Machine-learning estimates, not calculations

According to ML-r²SCAN+rVV10, TiAlN₂ (110) [rock salt (100)]/bcc tungsten (110) has a work per unit area to separate the interface into two free surfaces of 2.56 J/m². At the ML-r²SCAN+rVV10 level, palladium monosilicide (101)/Cu₃Al (001) shows a work per unit area to separate the interface into two free surfaces of 2.9 J/m². At the ML-r²SCAN+rVV10 level, BaAu₂O₄ (100)/Cu₂HgSiS₄ (110) shows a work per unit area to separate the interface into two free surfaces of 1.33 J/m². At the ML-r²SCAN+rVV10 level, CoSn (0001)/zirconium monotelluride (10-10) shows a work per unit area to separate the interface into two free surfaces of 1.26 J/m². At the ML-r²SCAN+rVV10 level, tantalum arsenide (101)/potassium bromide (110) (remark: this method failed a lab check: work of separation) shows a work per unit area to separate the interface into two free surfaces of 0.39 J/m². At the ML-r²SCAN+rVV10 level, RbLuO₂ (10-14)/lanthanum rhodate (001) shows a work per unit area to separate the interface into two free surfaces of 0.92 J/m². At the ML-r²SCAN+rVV10 level, V₃B₂ (110)/magnesium orthogermanate (110) (remark: this method failed a lab check: work of separation) shows a work per unit area to separate the interface into two free surfaces of 3.57 J/m². According to ML-r²SCAN+rVV10, copper (100)/magnesium germanium phosphide (001) (remark: this method failed a lab check: work of separation) has a work per unit area to separate the interface into two free surfaces of 2.32 J/m². According to ML-r²SCAN+rVV10, sodium yttrium sulfide (0001)/lanthanum bromide (10-10) has a work per unit area to separate the interface into two free surfaces of 0.29 J/m². At the ML-r²SCAN+rVV10 level, P6/mmm MgB2(10-10) on Fm-3m Rb2TeCl6(111) (remark: this method failed a lab check: work of separation) shows a work per unit area to separate the interface into two free surfaces of 1.09 J/m². According to ML-r²SCAN+rVV10, zirconium tritelluride (001)/trichromium silicide (100) has a work per unit area to separate the interface into two free surfaces of 1.69 J/m². At the ML-r²SCAN+rVV10 level, calcium (111)/aluminum diboride (10-12) shows a work per unit area to separate the interface into two free surfaces of 2.47 J/m².